| Compound | Space group | Case | Method | Remark | Result |
|---|---|---|---|---|---|
| monoclinic CaGeSiO5 | C2/c | Ge_Si defect, in the growth that favours it most | ML-r2SCAN with HSE06 band edges | further charges may be stable | energy of defect formation with the Fermi level at the gap centre 0.28 eV |
| monoclinic Ga4Zn2Se5S3 | P21 | V_Se defect, in the growth that favours it most | ML-r2SCAN+rVV10 with HSE06 band edges | further charges may be stable | energy of defect formation with the Fermi level at the gap centre 1.74 eV |
| cubic InBiBa2O6 | Pn-3 | In_i defect, in the growth that favours it most | ML-r2SCAN with HSE06 band edges | further charges may be stable | energy of defect formation with the Fermi level at the gap centre 2.36 eV |
| cubic Zn3SrSe4 | P-43m | Ca_Sr defect, in the growth that favours it most | ML-r2SCAN with HSE06 band edges | further charges may be stable | energy of defect formation with the Fermi level at the gap centre 0.05 eV |
| monoclinic SnScSbS5 | P21/m | Na_i defect | an ML model of the study of a defect (r2SCAN+rVV10, against HSE06's band edges) | further charges may be stable | defect formation energy at mid-gap under the most favorable growth conditions 0.46 eV |
| tetragonal SnAl2ZnP4 | I-42m | P_Al defect, in the growth that favours it most | ML-r2SCAN with HSE06 band edges | further charges may be stable | energy of defect formation with the Fermi level at the gap centre 1.74 eV |
| cubic CdS | F-43m | H_i defect | an ML model of the study of a defect (r2SCAN, against HSE06's band edges) | further charges may be stable | defect formation energy at mid-gap under the most favorable growth conditions 1.17 eV |
| orthorhombic Al10Zr2Ge6O31 | Pnma | C_O defect, in the growth that favours it most | ML-r2SCAN with HSE06 band edges | further charges may be stable | energy of defect formation with the Fermi level at the gap centre 5.12 eV |
| rhombohedral SnZrO3 | R-3 | Au_i defect | an ML model of the study of a defect (r2SCAN+rVV10, against HSE06's band edges) | further charges may be stable | defect formation energy at mid-gap under the most favorable growth conditions 1.89 eV |
| AlTaO4 | Pbcn | Sc on Al's site | an ML model of the study of a defect (r2SCAN, against HSE06's band edges, with one trapped carrier's self-interaction removed) | further charges may be stable | defect formation energy at mid-gap under the most favorable growth conditions 0.76 eV |
| AlSb | - | Zr_Al defect, in the growth that favours it most | ML-r2SCAN+rVV10 with HSE06 band edges | further charges may be stable | energy of defect formation with the Fermi level at the gap centre 2.24 eV |
| Sr2ZnS3 | Pnma | O on S's site, in the growth that favours it most | ML-r2SCAN with HSE06 band edges | further charges may be stable | energy of defect formation with the Fermi level at the gap centre 1.10 eV |
| orthorhombic Fr2Se2 | Immm | Er_Fr defect, in the growth that favours it most | ML-r2SCAN+rVV10 with HSE06 band edges | further charges may be stable | energy of defect formation with the Fermi level at the gap centre 2.48 eV |
| cubic HfOS | P213 | C_O defect, in the growth that favours it most | ML-r2SCAN with HSE06 band edges | further charges may be stable | energy of defect formation with the Fermi level at the gap centre 3.42 eV |
| monoclinic LaAgSrTe3 | P21/c | V_La defect, in the growth that favours it most | ML-r2SCAN+rVV10 with HSE06 band edges | further charges may be stable | energy of defect formation with the Fermi level at the gap centre 1.75 eV |
| tetragonal Sn2HgMgP4 | I-4 | V_Sn defect, in the growth that favours it most | ML-r2SCAN with HSE06 band edges | further charges may be stable | energy of defect formation with the Fermi level at the gap centre 1.91 eV |
| monoclinic Hf3O3N2 | Cm | Nb_Hf defect, in the growth that favours it most | ML-r2SCAN with HSE06 band edges | further charges may be stable | energy of defect formation with the Fermi level at the gap centre 1.40 eV |
| cubic CdTe | F-43m | Sb_Te defect, in the growth that favours it most | ML-r2SCAN+rVV10 with HSE06 band edges | further charges may be stable | energy of defect formation with the Fermi level at the gap centre 0.61 eV |
| tetragonal InRbSe2 | I4/mcm | V_Se defect, in the growth that favours it most | ML-r2SCAN+rVV10 with HSE06 band edges | further charges may be stable | energy of defect formation with the Fermi level at the gap centre 1.11 eV |
| monoclinic NbLaO4 | C2/c | F_O defect, in the growth that favours it most | ML-r2SCAN with HSE06 band edges | further charges may be stable | energy of defect formation with the Fermi level at the gap centre -0.45 eV |
| tetragonal Ba2Li2O3 | I4/mmm | Ba_Li defect, in the growth that favours it most | ML-r2SCAN with HSE06 band edges | further charges may be stable | energy of defect formation with the Fermi level at the gap centre 1.32 eV |
| orthorhombic Cd4SeS3 | Pmn21 | Cl_i defect | an ML model of the study of a defect (r2SCAN, against HSE06's band edges) | further charges may be stable | defect formation energy at mid-gap under the most favorable growth conditions 1.94 eV |
| hexagonal CoGa6TeS9 | P-62m | Co_Te defect, in the growth that favours it most | ML-r2SCAN with HSE06 band edges | further charges may be stable | energy of defect formation with the Fermi level at the gap centre 1.60 eV |
| trigonal Al2SiTe | P-3m1 | N_Te defect, in the growth that favours it most | ML-r2SCAN+rVV10 with HSE06 band edges | further charges may be stable | energy of defect formation with the Fermi level at the gap centre 2.77 eV |
| La3Sb5O12 | I-43m | Se on Sb's site | an ML model of the study of a defect (r2SCAN, against HSE06's band edges) | further charges may be stable | defect formation energy at mid-gap under the most favorable growth conditions 1.74 eV |
| hexagonal Ta7BiO19 | P-6c2 | Eu_Bi defect, in the growth that favours it most | ML-r2SCAN with HSE06 band edges | further charges may be stable | energy of defect formation with the Fermi level at the gap centre 0.11 eV |
| Ge4OS3 | P-1 | As on Ge's site | an ML model of the study of a defect (r2SCAN+rVV10, against HSE06's band edges) | further charges may be stable | defect formation energy at mid-gap under the most favorable growth conditions 1.30 eV |
| ZnCd3Se4 | Pmn21 | Cd on Zn's site, in the growth that favours it most | ML-r2SCAN+rVV10 with HSE06 band edges | further charges may be stable | energy of defect formation with the Fermi level at the gap centre -0.02 eV |
| Mg3Te2Se | Cc | Te vacancy, in the growth that favours it most | ML-r2SCAN+rVV10 with HSE06 band edges | further charges may be stable | energy of defect formation with the Fermi level at the gap centre 1.91 eV |
| tetragonal BaSrO2 | I41/amd | O_i defect, in the growth that favours it most | ML-r2SCAN with HSE06 band edges | further charges may be stable | energy of defect formation with the Fermi level at the gap centre 0.96 eV |
| orthorhombic C2H6O6Sr | P212121 | Y_Sr defect, in the growth that favours it most | ML-r2SCAN with HSE06 band edges | further charges may be stable | energy of defect formation with the Fermi level at the gap centre 1.15 eV |
| tetragonal ZnHg3S4 | I-42m | Hg_Zn defect, in the growth that favours it most | ML-r2SCAN with HSE06 band edges | further charges may be stable | energy of defect formation with the Fermi level at the gap centre 0.07 eV |